ML-r²SCAN+rVV10 gives Sr₆Ca₂MgP₆ (space group P2₁/c) a bulk modulus of 44 GPa.
ML-r²SCAN+rVV10 predicts that a Nb(110) coating on MgF₂(100) (rutile type) (remark: this method failed a lab check) has a work of separation of 0.7 J/m².
ML-r2SCAN gives Mg₄Zn₂B₃Pd₁₈ (space group I4̄3m) a resistivity at 300 K of 18 μΩ cm.
ML-r²SCAN+rVV10 predicts that hexagonal NbN(101̄1)/inverse perovskite Ba₃SiO(010) (remark: this method failed a lab check) has a work of separation of 1.8 J/m².
ML-r²SCAN+U and HSE06 gives Fe₂O(AsO₄) (space group P2/c) an electronic permittivity of 4.8.
ML-HSE06 gives glassy Al₁₅.₈La₁₀.₂Si₉.₄Ti₂.₃O₆₂.₃ (remark: a learned potential made the glass) a predicted gap with tail states of 5.0 eV.
ML-r²SCAN+U predicts that MnFe₂O₄ (space group Fd3̄m) (at 300 K) has an isotopically pure lattice thermal conductivity of 16 W/(m K).
ML-HSE06 gives the Ba₂Ca₂PNO(110) surface (space group Cmcm) (from the bulk band edges) an ionization potential of 2.1 eV.
ML-r2SCAN gives the interface between HfSi and amorphous HfSiO₄ (remark: a learned potential made the glass; this method failed a lab check) an effective work function of 4.0 eV.
ML-r²SCAN, quasi-harmonic to first order predicts that Sr₅Mg₅Bi₅W₅N₁₂O₁₈ (space group P1̄) has a mean linear thermal expansion at 300 K by r2SCAN of 7 10⁻⁶/K.
ML-r2SCAN predicts that glassy Si₂₁.₆Zn₁₁.₂Al₁₀.₄O₃₀.₁N₂₆.₇ (remark: a learned potential made the glass) has a static dielectric constant of 9.
ML-r²SCAN with hybrid band edges predicts that the Ge/amorphous Ti₀.₇Sc₀.₃O₁.₈₅ interface (remark: a learned potential made the glass; this method failed a lab check) has an electron barrier of 1.4 eV.
ML-r2SCAN gives CsNaZn₂P₂ (space group R3̄) a static permittivity of 13.
ML-r²SCAN with HSE06 band edges predicts that interstitial H in CdO (space group P63/mmc) (remark: further charges may be stable) has a transition level above valence band (+1/0) of 1.1 eV.
ML-r²SCAN+rVV10 with HSE06 band edges predicts that the tetragonal Cu₂ZnSiTe₄(103)/cubic SrO(100) heterojunction has a valence offset (film less substrate) of 1.7 eV.
ML-r²SCAN+rVV10 with HSE06 band edges predicts that TaN(100)/1L MoSSe (S side down) (remark: this method failed a lab check) has an electron barrier of 0.4 eV.